Estimated by a model fitted to DFT

formula  functional  remark  result
TiAl(101) deposited on GeSe(100)  estimated r²SCAN+rVV10  this method failed a lab check: work of separation  ideal work of separation (W_sep) 1.58 J/m^2
Y5Ge3(10-10) deposited on cubic GeTe(100)  estimated r²SCAN+rVV10  this method failed a lab check: work of separation  ideal work of separation (W_sep) 2.24 J/m^2
PdCu3(110) deposited on CuAl(11-2)  estimated r²SCAN+rVV10  -  ideal work of separation (W_sep) 3.52 J/m^2
Ti(0001)–ZrO2(100) (polar orthorhombic hafnia structure) interface  estimated r²SCAN+rVV10  this method failed a lab check: a work of adhesion's change between two substrates  separation work 3.17 J/m^2
YbHg(110) deposited on Ti2Se(100)  estimated r²SCAN+rVV10  -  ideal work of separation (W_sep) 2.01 J/m^2
Ti3AlC2(0001) deposited on Mo(100)  estimated r²SCAN+rVV10  -  ideal work of separation (W_sep) 4.24 J/m^2
W5Si3(110) deposited on RuSi(110)  estimated r²SCAN+rVV10  this method failed a lab check: work of separation  ideal work of separation (W_sep) 4.95 J/m^2
Bi2O2Se(103) deposited on BeSe(110)  estimated r²SCAN+rVV10  -  ideal work of separation (W_sep) 0.61 J/m^2
Zr5Si3(0001) deposited on Bi4O7(010)  estimated r²SCAN+rVV10  this method failed a lab check: work of separation  ideal work of separation (W_sep) 5.15 J/m^2
hexagonal MoTe2(0001) deposited on B6As(0001)  estimated r²SCAN+rVV10  -  ideal work of separation (W_sep) 0.88 J/m^2
Fm-3m Cu(111) on Immm Li2PdO2(001)  estimated r²SCAN+rVV10  this method failed a lab check: work of separation  ideal work of separation (W_sep) 0.83 J/m^2
TaRu(101) deposited on CdTe(100)  estimated r²SCAN+rVV10  this method failed a lab check: work of separation  ideal work of separation (W_sep) 1.8 J/m^2
cubic NbN(100) deposited on V3S(110)  estimated r²SCAN+rVV10  -  ideal work of separation (W_sep) 3.99 J/m^2
NbGa3(101) deposited on TmN(100)  estimated r²SCAN+rVV10  this method failed a lab check: work of separation  ideal work of separation (W_sep) 1.7 J/m^2
Ti(0001)–LaGaO3(100) (orthorhombic perovskite structure) interface  estimated r²SCAN+rVV10  this method failed a lab check: a work of adhesion's change between two substrates  separation work 3.72 J/m^2
NiAs(10-11) deposited on Cr(100)  estimated r²SCAN+rVV10  -  ideal work of separation (W_sep) 3.46 J/m^2
Pd4S(001) deposited on In(110)  estimated r²SCAN+rVV10  -  ideal work of separation (W_sep) 3.25 J/m^2
LuPd(110) deposited on Nb2B3(111)  estimated r²SCAN+rVV10  -  ideal work of separation (W_sep) 3.31 J/m^2
P4/mmm NbIr(101) on R-3c RhF3(10-14)  estimated r²SCAN+rVV10  this method failed a lab check: work of separation  ideal work of separation (W_sep) 3.41 J/m^2
Mo2C(010) deposited on NbIr(110)  estimated r²SCAN+rVV10  -  ideal work of separation (W_sep) 5.05 J/m^2
SrPd5(0001) deposited on Pt(100)  estimated r²SCAN+rVV10  -  ideal work of separation (W_sep) 3.92 J/m^2
Mg(10-10) deposited on LaMg(110)  estimated r²SCAN+rVV10  -  ideal work of separation (W_sep) 1.51 J/m^2
P63/mcm Hf5Si3(0001) on P63mc ZnS(0001)B  estimated r²SCAN+rVV10  this method failed a lab check: work of separation  ideal work of separation (W_sep) 2.46 J/m^2
Cd(0001)–MoB2(10−14) (rhombohedral MoB2 structure) interface  estimated r²SCAN+rVV10  this method has passed no lab check, and failed one on pairs that react  separation work 1.75 J/m^2
TiSi(210) deposited on Zr(10-10)  estimated r²SCAN+rVV10  -  ideal work of separation (W_sep) 3.66 J/m^2
IrO2(101) deposited on TiRu(100)  estimated r²SCAN+rVV10  -  ideal work of separation (W_sep) 5.81 J/m^2
Ti3AlC(100) deposited on PdSb2(100)  estimated r²SCAN+rVV10  -  ideal work of separation (W_sep) 2.07 J/m^2
Bi(0001) deposited on KYS2(10-14)  estimated r²SCAN+rVV10  this method failed a lab check: work of separation  ideal work of separation (W_sep) 0.34 J/m^2
TaSb2(001) deposited on Al(111)  estimated r²SCAN+rVV10  -  ideal work of separation (W_sep) 2.58 J/m^2
PtIn2(111) deposited on ZnTe(111)A  estimated r²SCAN+rVV10  this method failed a lab check: work of separation  ideal work of separation (W_sep) 0.83 J/m^2
Mo(100) deposited on NbIr(101)  estimated r²SCAN+rVV10  -  ideal work of separation (W_sep) 4.64 J/m^2
WC(10-10) deposited on PtTe2(0001)  estimated r²SCAN+rVV10  -  ideal work of separation (W_sep) 1.04 J/m^2